Estimates for ideal, clean interfaces

TiB2 (10-11) [P6/mmm]/LiGa (110) [Fd-3m] interface | surrogate r2SCAN+rVV10 | W_sep 2.16 J/m^2
PtSe2 (0001) [P-3m1]/Nb3B2 (100) [P4/mbm] interface | surrogate r2SCAN+rVV10 | W_sep 2.02 J/m^2
Pb (111)/scheelite-type LiYF4 (112) stack | surrogate r2SCAN+rVV10 (remark: this method failed a lab check: a work of adhesion's change between two substrates) | W_sep 0.26 J/m^2
P-6m2 NbN(10-10) on P4/mmm SrNb4O6(001) | surrogate r2SCAN+rVV10 | W_sep 2.07 J/m^2
Im-3m V(110) on R-3 Ba2BiSbO6(10-14) | surrogate r2SCAN+rVV10 (remark: this method failed a lab check: work of separation) | W_sep 4.09 J/m^2
Ce (001)/C40-type VSi2 (11−21) stack | surrogate r2SCAN+rVV10 (remark: this method has passed no lab check, and failed one on pairs that react) | W_sep 2.96 J/m^2
Fe (110)/B-type pentoxide-type Ta2O5 (100) stack | surrogate r2SCAN+rVV10 (remark: this method failed a lab check: a work of adhesion's change between two substrates) | W_sep 1.62 J/m^2
Al (111)/rutile-type OsO2 (110) stack | surrogate r2SCAN+rVV10 (remark: this method has passed no lab check, and failed one on pairs that react) | W_sep 2.81 J/m^2
PdCoO2 (0001) [R-3m]/Pt3Ge2 (001) [Pnma] interface | surrogate r2SCAN+rVV10 | W_sep 3.44 J/m^2
Sr (111)/Ta-ended aluminium diboride-type TaB2 (0001) stack | surrogate r2SCAN+rVV10 (remark: this method has passed no lab check, and failed one on pairs that react) | W_sep 1.99 J/m^2
P4/mmm TiAl(110) on Pm-3m NbIr3(100) | surrogate r2SCAN+rVV10 | W_sep 6.55 J/m^2
BaTe2 (101) [I4/mcm]/Ba2PbO4 (110) [I4/mmm] interface | surrogate r2SCAN+rVV10 | W_sep 0.71 J/m^2